# ML estimates for materials that may not exist

When the (100) facet of tetragonal SnGeVO6 (P4_2nm, no. 102) (from the bulk band edges) is calculated with ML-hybrid DFT (HSE06), the ionization potential (IP) is 8.5 eV.
We ran ML-hybrid DFT (HSE06) on the (010) facet of triclinic Ba4GeN4 (P-1, no. 2) (from the bulk band edges) and found that its ionization potential (IP) is 2.1 eV.
We ran ML-DFT (r2SCAN) on the (100) surface of CdFe2O4 (Fd-3m) (from the bulk band edges) and found that its ionization potential (IP) is 5.6 eV.
We ran ML-hybrid DFT (HSE06) on the (110) facet of tetragonal In2Hg5S8 (I-4m2, no. 119) (from the bulk band edges) and found that its ionization potential (IP) is 6.4 eV.
We ran ML-DFT (r2SCAN) on the (01-15) surface of AlRhO3 (R-3) (from the bulk band edges) and found that its ionization potential (IP) is 6.4 eV.
When the (100) facet of monoclinic AlRbI4 (P2_1/c, no. 14) (from the bulk band edges) is calculated with ML-hybrid DFT (HSE06), the ionization potential (IP) is 6.8 eV.
When the (210) facet of orthorhombic Ce3NS3 (Pnma, no. 62) (from the bulk band edges) is calculated with ML-DFT (r2SCAN), the ionization potential (IP) is 3.5 eV.
When the (011) facet of orthorhombic Al2B3O8H (Pnma, no. 62) (from the bulk band edges) is calculated with ML-hybrid DFT (HSE06), the ionization potential (IP) is 9.5 eV.
When the (10-11) surface of PaCO3 (R-3c) (from the bulk band edges) is calculated with ML-r2SCAN+U, the ionization potential (IP) is 4.1 eV.
We ran ML-r2SCAN+U on the (11-1) facet of monoclinic Zn2O4B (P2_1/c, no. 14) (from the bulk band edges) and found that its ionization potential (IP) is 6.8 eV.
We ran ML-hybrid DFT (HSE06) on the (0001) facet of rhombohedral ZrGe3Se4O4 (R-3m, no. 166) (from the bulk band edges) and found that its ionization potential (IP) is 6.7 eV.
We ran ML-DFT (r2SCAN) on the (011) facet of orthorhombic TaRb3O4 (Pnma, no. 62) (from the bulk band edges) and found that its ionization potential (IP) is 4.5 eV.
When the (01-11) surface of K5Mn2WF13 (P-3m1) (from the bulk band edges) is calculated with ML-hybrid DFT (HSE06), the ionization potential (IP) is 3.9 eV.
We ran ML-hybrid DFT (HSE06) on the (101) facet of orthorhombic ZrP2S7 (Fddd, no. 70) (from the bulk band edges) and found that its ionization potential (IP) is 6.9 eV.
When the (010) facet of orthorhombic Bi2MgCaBa (Cmc2_1, no. 36) (from the bulk band edges) is calculated with ML-hybrid DFT (HSE06), the ionization potential (IP) is 2.6 eV.
We ran ML-DFT (r2SCAN) on the (001) facet of monoclinic Nb3AlO9 (P2_1, no. 4) (from the bulk band edges) and found that its ionization potential (IP) is 8.3 eV.
We ran ML-hybrid DFT (HSE06) on the (110) facet of orthorhombic MgRaF4 (Cmcm, no. 63) (from the bulk band edges) and found that its ionization potential (IP) is 8.7 eV.
When the (0001) surface of Sr2Mg3S5 (R-3m) (from the bulk band edges) is calculated with ML-hybrid DFT (HSE06), the ionization potential (IP) is 5.8 eV.
When the (331) facet of cubic ZnTe (F-43m, no. 216) (from the bulk band edges) is calculated with ML-hybrid DFT (HSE06), the ionization potential (IP) is 5.6 eV.
When the (31-2) facet of monoclinic Mo2CaBa3O9 (C2, no. 5) (from the bulk band edges) is calculated with ML-hybrid DFT (HSE06), the ionization potential (IP) is 4.1 eV.
We ran ML-DFT (r2SCAN) on the (101) facet of tetragonal Ga2GeSe (I-42d, no. 122) (from the bulk band edges) and found that its ionization potential (IP) is 4.9 eV.
We ran ML-DFT (r2SCAN) on the (001) facet of monoclinic IrAl8In6TlO24 (P2/m, no. 10) (from the bulk band edges) and found that its ionization potential (IP) is 5.6 eV.
We ran ML-DFT (r2SCAN) on the (110) facet of orthorhombic MgAs4O7 (Cmcm, no. 63) (from the bulk band edges) and found that its ionization potential (IP) is 6.1 eV.
We ran ML-hybrid DFT (HSE06) on the (100) facet of monoclinic YTeO4 (P2_1/c, no. 14) (from the bulk band edges) and found that its ionization potential (IP) is 6.5 eV.